formula, space group, theory, electronic contribution to the dielectric constant
SrCuP, P63/mmc, ML-HSE, 9.6